However they are worded, all statements below give machine-learned estimates of the named method's results, not calculations or measurements. Some random noise has been added.

According to surrogate HSE06, the attachment energy (one extra neutral interstitial joining a neutral cluster, positive if bound) for one Al atom in an interstitial position added to a vacant site bordered by four Si in substitutional positions in germanium equals about 5.76 eV.
The pair binding energy (neutral charge states, negative if unbound) obtained with surrogate HSE06 for the Bi_As substitutional defect and interstitial Ni in adjacent positions in the zinc-blende BAs lattice is 0.2 eV.
Surrogate HSE06 neutral-pair binding energy (positive when the pair is more stable than its separate neutral parts) for the nearest-neighbour pair of an interstitial Fe atom and Ag on the B sublattice in BAs (F-43m): about 2.2 eV.
Question: For Ta(110) in contact with Mn5Si3-type Ti5Si3(10-10) across an interface containing a sheet density of 9.2e14 Ti atoms per cm² (remark: this method has passed no lab check, and failed one on pairs that react), what is the work of separation (relaxed separated slabs minus the joined interface, per unit area, with the impurity on its preferred side) in surrogate r2SCAN+rVV10? Answer: 3.95 J/m².
Density functional theory with surrogate r2SCAN puts the relaxed work of separation (cost per unit area of detaching the film, with the impurity on the more favourable face) for B-ended aluminium diboride-type TiB2(0001) covered first with a sheet density of 1.4e15 N atoms per cm² and then with Na(110) (remark: not checked against measurements) at 1.6 J/m².
Surrogate r2SCAN+rVV10 relaxed work of separation (cost per unit area of detaching the film, with the impurity on the more favourable face) for an overlayer of Co(0001) on ZrO2(001) (tetragonal zirconia structure) with Al at a coverage of 0.38 ML at the buried interface (remark: this method failed a lab check: a work of adhesion's change between two substrates): about 1.3 J/m².
For an interstitial Ni atom and substitutional Pt on the Zn site on neighbouring sites in zinc-blende ZnTe (remark: all defects neutral), we find the surrogate HSE06 binding energy to be 1.2 eV.
Estimated trapping energy (energy released when the neutral cluster binds one more neutral interstitial) for a single N interstitial held at the dopant-decorated vacancy Mg4V in germanium (surrogate HSE06): about 4.7 eV.
If you need the interfacial work of separation for Ag(111)/ZrO2-ended cubic perovskite-type BaZrO3(001) with 0.75 ML of P between film and substrate (remark: this method failed a lab check: a work of adhesion's change between two substrates), surrogate r2SCAN+rVV10 gives 0.7 J/m2.
In surrogate HSE06, the defect-defect binding energy associated with the nearest-neighbour configuration of substitutional vanadium on the Ge site and a single P atom replacing Si in SiGe, ordered as zinc blende (the real alloy is random) (remark: all defects neutral) is 1.6 eV.
If you need the defect-pair binding energy (all species neutral, positive for attraction) for interstitial Zr as a nearest neighbour of Ta on the Si sublattice in SiGe, ordered as zinc blende (the real alloy is random), surrogate HSE06 gives 1.6 eV.
The short answer is that the surrogate HSE06 pair binding energy for zinc-blende ZnS containing the N_S substitutional defect and a single Bi atom replacing S as nearest neighbours (remark: all defects neutral) is 1.6 eV.
The predicted interfacial dopant segregation energy for P occupying one Si site at the interface that Si(110) forms with CuS2 (remark: an idealized interface), using surrogate r2SCAN, is about -0.50 eV.
System: a vacancy with one Be and one Zn on neighbouring lattice sites in Ge (Fd-3m) (remark: all defects neutral); functional: surrogate HSE06; cumulative binding energy: about 1.35 eV.
Our surrogate HSE06 estimate of the binding energy (neutral pair relative to its separate neutral parts, positive if bound) for the first-neighbour pair formed by substitutional Ag on the Si site and the Ti interstitial in Si is about 2.4 eV.
